Within ML-r2SCAN+rVV10 with HSE06 band edges, Fd-3m LaPt2(111) on Fm-3m CuF2(111), fit 3 (remark: this method failed a lab check) is found to have an E_c − E_F at the interface of 0.97 eV. Within ML-r2SCAN+rVV10 with HSE06 band edges, hexagonal C(0001) on rhombohedral MoS₂(0001) (remark: this method failed a lab check) is found to have an E_c − E_F at the interface of 0.43 eV. B2 PrCd(100) on tetragonal CaHCl(001) was studied in ML-r2SCAN+rVV10 with HSE06 band edges (remark: this method failed a lab check; 4f levels left out), where its E_c − E_F at the interface equals 0.47 eV. Within ML-r2SCAN+rVV10 with HSE06 band edges, Pm-3m BaNbO3(110) on Cmc21 Si2N2O(110) (remark: this method failed a lab check) is found to have an E_c − E_F at the interface of 3.31 eV. Within ML-r2SCAN+rVV10 with HSE06 band edges, Fm-3m PtIn2(111) on Pnnm RuSb2(101) (remark: this method failed a lab check) is found to have an E_c − E_F at the interface of 0.37 eV. monoclinic NbAs₂(201̄) on orthorhombic Cu₃AsS₄(010) was studied in ML-r2SCAN+rVV10 with HSE06 band edges (remark: this method failed a lab check), where its E_c − E_F at the interface equals 0.38 eV. Within ML-r2SCAN+rVV10 with HSE06 band edges, cubic HfRu(110) on cubic NaCl(100) (remark: this method failed a lab check) is found to have an E_c − E_F at the interface of 1.59 eV. Within ML-r2SCAN+rVV10 with HSE06 band edges, tetragonal WSi₂(110) on monoclinic BiS₂(110) (remark: this method failed a lab check) is found to have an E_c − E_F at the interface of 0.50 eV. Within ML-r2SCAN+rVV10 with HSE06 band edges, CsCl-type TiRe(110) on cubic Rb₂Te(110), coincidence cell 2 (remark: this method failed a lab check) is found to have an E_c − E_F at the interface of 0.17 eV. Within ML-r2SCAN+rVV10 with HSE06 band edges, inverse perovskite Ti₃InN(100) on monoclinic YNbO₄(110) (remark: this method failed a lab check) is found to have an E_c − E_F at the interface of 0.87 eV. Pnma Ru4Ge3(001) on C2/c Ta2O5(110) was studied in ML-r2SCAN+rVV10 with HSE06 band edges (remark: this method failed a lab check), where its E_c − E_F at the interface equals 1.45 eV. Within ML-r2SCAN+rVV10 with HSE06 band edges, face-centered cubic Pt(110) on tetragonal CdZnTe₂(001) [zincblende (100)] (remark: this method failed a lab check) is found to have an E_c − E_F at the interface of 0.97 eV. hexagonal LiPd(101̄1) on orthorhombic InGaN₂(100) [wurtzite (11-20)] was studied in ML-r2SCAN+rVV10 with HSE06 band edges (remark: this method failed a lab check), where its E_c − E_F at the interface equals 0.16 eV. Within ML-r2SCAN+rVV10 with HSE06 band edges, orthorhombic PtSi(101) on cubic CaO(100), coincidence cell 2 (remark: this method failed a lab check) is found to have an E_c − E_F at the interface of 2.50 eV. orthorhombic Nb₃B₄(101) on rhombohedral MgCN₂(011̄2) was studied in ML-r2SCAN+rVV10 with HSE06 band edges (remark: this method failed a lab check), where its E_c − E_F at the interface equals 1.93 eV. Within ML-r2SCAN+rVV10 with HSE06 band edges, hexagonal Ti₂AlC(0001) on rhombohedral RbLuSe₂(112̄0), coincidence cell 2 (remark: this method failed a lab check) is found to have an E_c − E_F at the interface of 0.24 eV. hexagonal Zn(0001) on cubic antiperovskite Na₃OCl(110) was studied in ML-r2SCAN+rVV10 with HSE06 band edges (remark: this method failed a lab check), where its E_c − E_F at the interface equals 1.50 eV. Within ML-r2SCAN+rVV10 with HSE06 band edges, cubic Cu₃Au(100) on rhombohedral CaMgC₂O₆(101̄4) (remark: this method failed a lab check) is found to have an E_c − E_F at the interface of 2.77 eV. bcc Cr(100) on tetragonal AlGaAs₂(100) [zincblende (110)] was studied in ML-r2SCAN+rVV10 with HSE06 band edges (remark: this method failed a lab check), where its E_c − E_F at the interface equals 0.86 eV. Within ML-r2SCAN+rVV10 with HSE06 band edges, cubic Nb₃Al₂C(100) on cubic Tl₂PtCl₆(111) (remark: this method failed a lab check) is found to have an E_c − E_F at the interface of 0.31 eV. Within ML-r2SCAN+rVV10 with HSE06 band edges, cubic ZrRh₃(110) on tetragonal AgInS₂(103) (remark: this method failed a lab check) is found to have an E_c − E_F at the interface of 0.32 eV. orthorhombic ZrSi(010) on hexagonal InGaO₃(112̄0) was studied in ML-r2SCAN+rVV10 with HSE06 band edges (remark: this method failed a lab check), where its E_c − E_F at the interface equals -0.11 eV. Pnma PtSi(100) on P21/c ZrO2(110), fit 2 was studied in ML-r2SCAN+rVV10 with HSE06 band edges (remark: this method failed a lab check), where its E_c − E_F at the interface equals 1.47 eV. rutile-type RuO₂(100) on foordite SnNb₂O₆(100) was studied in ML-r2SCAN+rVV10 with HSE06 band edges (remark: this method failed a lab check), where its E_c − E_F at the interface equals 1.68 eV.